NaTi<sub>2</sub>S<sub>3</sub>(01-12) [P-3m1] by ML-r2SCAN+rVV10 => surface energy 0.62 J/m²
BaMoO<sub>4</sub> (barium molybdate(VI)) [Ia-3d], (100) surface plane by ML-r2SCAN+U => ionization energy 7.26 eV
Ba<sub>6</sub>Zn<sub>2</sub>Al [Immm], neutral aluminum monovacancy (V<sub>Al</sub>), Al-rich by ML-r2SCAN => formation energy 0.51 eV
glassy SiMgON (27.5 at.% Si, 12.4 at.% Mg, 45.7 at.% O and 14.4 at.% N) by an ML model of a learned potential => density 2.64 g/cm³
Mg<sub>2</sub>AgAlS<sub>5</sub> [Cmc2<sub>1</sub>] by ML-r2SCAN+rVV10 => formation energy -1.03 eV per atom
Ga<sub>7</sub>YO<sub>12</sub> [I2<sub>1</sub>2<sub>1</sub>2<sub>1</sub>], Ga_Y–Y_Ga double antisite, charge: 0 by ML-r2SCAN => energy to exchange two nearby atoms 2.00 eV
amorphous Er0.7Ba0.3O1.35 on Si by ML-r2SCAN with hybrid band edges (remark: a learned potential made the glass; this method failed a lab check; 4f levels left out) => electron barrier 1.37 eV
glassy Te-W-Si (40 at.% W and 14 at.% Si, balance Te) by ML-r2SCAN with HSE06's shift (remark: a learned potential made the glass; this method failed a lab check) => predicted Tauc gap 1.56 eV